- Ti3W2MoB4 (Amm2), pair of Mo_B and B_Mo antisite defects, charge: 0: ML-r²SCAN close anti-site pair energy 4.01 eV
- V6Rh7 (R-3m), Rh–V exchange defect, charge: 0: ML-r²SCAN close anti-site pair energy 0.55 eV
- Sr14Ti4Sb8N11 (R3m), pair of Sb_Sr and Sr_Sb antisite defects, charge: 0: ML-r²SCAN close anti-site pair energy 3.99 eV
- Sr11In3Al4 (Fm-3m), Al and In on each other's sites, charge: 0: ML-r²SCAN close anti-site pair energy 0.43 eV